These calculated values have been blurred a little, so none is exact

approximate HSE06 predicts that Y replacing a Hf atom next to Zr substituting for Hf in ferroelectric orthorhombic HfO2 has a stabilization energy of the pair in Y_Hf(-1) + Zr_Hf(0) → Y_Hf–Zr_Hf(-1) of -0.26 eV.